an ML model of the study of a defect (r2SCAN, against HSE06's band edges, with one trapped carrier's self-interaction removed) gives interstitial H (Hᵢ) in Bi₆P₃WO₁₅ (P2/c) (remark: further charges may be stable) a defect formation energy E_f (E_F at midgap, most favorable chemical potentials) of 0.90 eV. ML-r²SCAN gives the NiSb₄S₈ (10-10) surface (P6₃/mmc) an electron work function of 5.10 eV. ML-r2SCAN+U+rVV10 gives Nb₃Ga₅Re₂O₁₅ (P2₁) a bulk modulus B of 116 GPa. ML-r²SCAN predicts that Hf and Sr on each other's sites in Sr4Hf3O10 (Cmce) (charge: 0) has a formation energy of a close antisite pair of 3.21 eV. ML-r²SCAN gives K₃Sc₄U₂Tl₃S₁₂ (C2/m) (evaluated at temperature T = 300 K) a κ_lat without phonon-isotope scattering of 1.31 W/(m·K). ML-r²SCAN gives a neutral Ti monovacancy (V(Ti)) in TiGe (Pnma) (at the Ti-rich extreme) a formation energy E_f of 2.47 eV. ML-r2SCAN with HSE06 band edges predicts that the PdSn/O-terminated diamond(110) interface (remark: this method failed a lab check) has an electron injection barrier of 3.72 eV. ML-r²SCAN gives LiSrAl₂N₃ (P6₃/mmc) an enthalpy of formation of -1.08 eV per atom. ML-r2SCAN with HSE06 band edges gives a Mn-on-Sm antisite (Mn(Sm)) in Sm₂LuMnO₆ (P2₁/c) (remark: further charges may be stable; 4f levels left out) a trap level E_t − E_v (+/0) of 0.98 eV. ML-r²SCAN predicts that Nb₃PSe₃ (P6₃/m) has a shear modulus of 56 GPa. ML-r²SCAN gives Y₄Al₆O₁₅ (C2/c) a high-frequency dielectric constant of 3.22. ML-r2SCAN+rVV10 with HSE06 band edges predicts that BaF₂(111)/InSbS₃(001) has a VBO (BaF₂ relative to InSbS₃) of -3.18 eV. ML-r2SCAN+rVV10, quasi-harmonic to first order predicts that HgAlPS (R3m) has an average linear CTE at 300 K (r2SCAN) of 4.6 ppm/°C. ML-r²SCAN predicts that Nd2Si2O7 (Fd-3m) (temperature: 300) has a direction-averaged phonon thermal conductivity of the isotopically pure crystal at 300 K from the Boltzmann transport equation with r2SCAN of 5.1 W/(m·K). ML-r²SCAN gives Zr5Hf (P4/mmm) a Drude plasma frequency of 4.71 eV. ML-r²SCAN predicts that the (111) surface of Zr3PtN (Cmcm) has a surface energy γ of 1.99 J/m^2.